Estimates, from a fitted model

Columns: ML-estimated band gap [eV]; ML-estimated rigidity [GPa]; ML-estimated high-frequency permittivity; ML-estimated thermal conductivity λ [W/(m K)]; ML-estimated volume per atom [Å³]
Li3Sb0.24As0.76O3 [R3c, rhombohedral]: 4.5 26.3 3.1 1.82 11.53
Cu2Sn0.42Si0.58S3: 1.6 30.6 7.6 1.44 18.70
Sr5Ga3F19: 8.5 30.5 2.1 2.11 13.58
Y2Ni0.97In0.03MnO6: 1.7 80 5.2 2.91 10.86
BiSF: 1.7 22.4 7.5 1.26 20.1
CsGaH4: 5.8 5.2 2.7 1.77 19.42
Mo0.9Mn0.1Se2: 1.3 32.0 13 17.5 20.3
MnS0.99Se0.01: 3.1 24.9 6.2 4.42 19.74
Cs4GdGe2I12Cl3: 1.8 5.2 4.0 0.346 42.3
Mg2CdS3: 3.9 19.0 4.2 3.64 23.1
Zr0.27Ti0.73S3: 1.2 26.7 9 2.91 18.97
KTc2BiO6: 1.0 67 7.0 2.71 12.89
Mo0.05W0.95Se2: 1.6 37.2 13 27.1 20.2
Na4Cu0.01Be0.99AlSi4BrO12: 6.1 31.1 2.2 2.29 14.78
Ba2ZrSe2S2: 1.3 27.7 6.8 0.93 28.8
CuBi(AsSe3)2: 0.9 14.0 13 0.95 24.9